# A fitted model's guesses for real and hypothetical materials

We ran ML-HSE06 with spin–orbit coupling on the interface of Al0.875Ga0.125As0.625P0.375 with InxAl1−xP (x = 0.0625) on GaAs(001) (remark: this method failed a lab check) and found that its band offset CBM(second layer) − CBM(first layer) is -0.3 eV.
When the interface of GaN with InxGa1−xN (x = 0.375) on GaN(10−10) is calculated with ML-HSE06 with spin–orbit coupling (remark: this method failed a lab check), the band offset CBM(second layer) − CBM(first layer) is -0.9 eV.
We ran ML-HSE06 with spin–orbit coupling on the interface of GaAs with MgSe on GaAs(001) (remark: this method failed a lab check) and found that its band offset CBM(second layer) − CBM(first layer) is 0.4 eV.
We ran ML-HSE06 with spin–orbit coupling on the interface of InAs1−xPx (x = 0.9375) with Al0.25Ga0.75As0.0625Sb0.9375 on GaSb(001) (remark: this method failed a lab check) and found that its band offset CBM(second layer) − CBM(first layer) is 0.6 eV.
We ran ML-HSE06 with spin–orbit coupling on the interface of GaAs0.4375P0.375Sb0.1875 with Si1−xGex (x = 0.5625) on Ge(001) (remark: this method failed a lab check) and found that its band offset CBM(second layer) − CBM(first layer) is -0.4 eV.
When the interface of InxGa1−xAs (x = 0.4375) with In0.375Ga0.625As0.9375P0.0625 on GaAs(001) is calculated with ML-HSE06 with spin–orbit coupling (remark: this method failed a lab check), the band offset CBM(second layer) − CBM(first layer) is 0.0 eV.
When the interface of InxAl1−xAs (x = 0.875) with In0.625Al0.375As0.6875Sb0.3125 on InP0.25Sb0.75(001) is calculated with ML-HSE06 with spin–orbit coupling (remark: this method failed a lab check), the band offset CBM(second layer) − CBM(first layer) is 0.4 eV.
When the interface of InAs with In0.3125Al0.375Ga0.3125Sb on In0.375Al0.625Sb(110) is calculated with ML-HSE06 with spin–orbit coupling (remark: this method failed a lab check), the band offset CBM(second layer) − CBM(first layer) is 1.2 eV.
When the interface of MgS with Zn0.75Cd0.25S0.375Se0.625 on GaAs0.9375P0.0625(001) is calculated with ML-HSE06 with spin–orbit coupling (remark: this method failed a lab check), the band offset CBM(second layer) − CBM(first layer) is -0.8 eV.
When In0.1875Ga0.8125As0.5625P0.4375/In0.5Ga0.5P on GaAs(001) is calculated with ML-HSE06 with spin–orbit coupling (remark: this method failed a lab check), the band offset CBM(second layer) − CBM(first layer) is 0.1 eV.
When the interface of AlAs1−xPx (x = 0.8125) with GaAs1−xPx (x = 0.5625) on GaAs(001) is calculated with ML-HSE06 with spin–orbit coupling (remark: this method failed a lab check), the band offset CBM(second layer) − CBM(first layer) is 0.5 eV.
When GaP/Al0.4375Ga0.5625As on GaAs(001) is calculated with ML-HSE06 with spin–orbit coupling (remark: this method failed a lab check), the band offset CBM(second layer) − CBM(first layer) is 0.3 eV.
We ran ML-HSE06 with spin–orbit coupling on the interface of InxGa1−xSb (x = 0.75) with AlSb on In0.375Al0.625Sb(001) (remark: this method failed a lab check) and found that its band offset CBM(second layer) − CBM(first layer) is 0.7 eV.
When CdSe/CdS0.25Se0.625Te0.125 on CdSe(001) is calculated with ML-HSE06 with spin–orbit coupling (remark: this method failed a lab check), the band offset CBM(second layer) − CBM(first layer) is 0.1 eV.
When the interface of InxGa1−xAs (x = 0.75) with In0.25Al0.25Ga0.5As0.6875Sb0.3125 on In0.25Ga0.75As(001) is calculated with ML-HSE06 with spin–orbit coupling (remark: this method failed a lab check), the band offset CBM(second layer) − CBM(first layer) is 0.7 eV.
We ran ML-HSE06 with spin–orbit coupling on ZnTe/Hg0.25Zn0.375Cd0.1875Mg0.1875Se on GaSb(110) (remark: this method failed a lab check) and found that its band offset CBM(second layer) − CBM(first layer) is -1.4 eV.
We ran ML-HSE06 with spin–orbit coupling on In0.8125Ga0.1875As0.6875P0.3125/InAs0.25P0.75 on InP(001) (remark: this method failed a lab check) and found that its band offset CBM(second layer) − CBM(first layer) is 0.2 eV.
When the interface of AlAs with AlAs1−xSbx (x = 0.8125) on InAs(001) is calculated with ML-HSE06 with spin–orbit coupling (remark: this method failed a lab check), the band offset CBM(second layer) − CBM(first layer) is 0.5 eV.
When the interface of GaAs with InxAl1−xP (x = 0.3125) on AlP(001) is calculated with ML-HSE06 with spin–orbit coupling (remark: this method failed a lab check), the band offset CBM(second layer) − CBM(first layer) is -0.4 eV.
We ran ML-HSE06 with spin–orbit coupling on the interface of ZnS with In0.4375Ga0.5625As0.3125Sb0.6875 on Al0.75Ga0.25Sb(110) (remark: this method failed a lab check) and found that its band offset CBM(second layer) − CBM(first layer) is 0.3 eV.
We ran ML-HSE06 with spin–orbit coupling on the interface of In0.25Al0.1875Ga0.5625As with AlP on AlAs0.4375P0.5625(001) (remark: this method failed a lab check) and found that its band offset CBM(second layer) − CBM(first layer) is -0.4 eV.
When the interface of ZnxCd1−xSe (x = 0.625) with MgSe1−xTex (x = 0.25) on InP(001) is calculated with ML-HSE06 with spin–orbit coupling (remark: this method failed a lab check), the band offset CBM(second layer) − CBM(first layer) is 0.9 eV.
When In0.1875Ga0.8125As0.6875P0.3125/AlAs0.5P0.5 on GaP(001) is calculated with ML-HSE06 with spin–orbit coupling (remark: this method failed a lab check), the band offset CBM(second layer) − CBM(first layer) is -0.4 eV.
We ran ML-HSE06 with spin–orbit coupling on the interface of AlP with Al0.75Ga0.25As0.4375Sb0.5625 on AlAs0.875Sb0.125(001) (remark: this method failed a lab check) and found that its band offset CBM(second layer) − CBM(first layer) is 0.6 eV.
We ran ML-HSE06 with spin–orbit coupling on In0.375Ga0.625As0.8125P0.1875/In0.25Ga0.75As0.3125P0.6875 on GaAs(001) (remark: this method failed a lab check) and found that its band offset CBM(second layer) − CBM(first layer) is 0.4 eV.
When the interface of ZnxCd1−xSe (x = 0.375) with Cd0.8125Mg0.1875S0.8125Te0.1875 on InP(001) is calculated with ML-HSE06 with spin–orbit coupling (remark: this method failed a lab check), the band offset CBM(second layer) − CBM(first layer) is 0.1 eV.
When the interface of InP1−xSbx (x = 0.1875) with InP1−xSbx (x = 0.25) on InP(001) is calculated with ML-HSE06 with spin–orbit coupling (remark: this method failed a lab check), the band offset CBM(second layer) − CBM(first layer) is 0.0 eV.
We ran ML-HSE06 with spin–orbit coupling on GaAs0.9375P0.0625/Al0.375Ga0.625As on Al0.5625Ga0.4375P(001) (remark: this method failed a lab check) and found that its band offset CBM(second layer) − CBM(first layer) is -0.1 eV.
We ran ML-HSE06 with spin–orbit coupling on the interface of CdS1−xTex (x = 0.0625) with CdS0.6875Se0.25Te0.0625 on InP(001) (remark: this method failed a lab check) and found that its band offset CBM(second layer) − CBM(first layer) is 0.0 eV.
We ran ML-HSE06 with spin–orbit coupling on the interface of Al0.9375Ga0.0625As0.3125P0.6875 with AlAs1−xPx (x = 0.1875) on GaAs(110) (remark: this method failed a lab check) and found that its band offset CBM(second layer) − CBM(first layer) is 0.1 eV.
We ran ML-HSE06 with spin–orbit coupling on the interface of Si1−xGex (x = 0.9375) with Si on Si0.28125Ge0.71875(001) (remark: this method failed a lab check) and found that its band offset CBM(second layer) − CBM(first layer) is -0.7 eV.
When the interface of AlxGa1−xP (x = 0.6875) with AlAs1−xPx (x = 0.4375) on GaAs(001) is calculated with ML-HSE06 with spin–orbit coupling (remark: this method failed a lab check), the band offset CBM(second layer) − CBM(first layer) is 0.1 eV.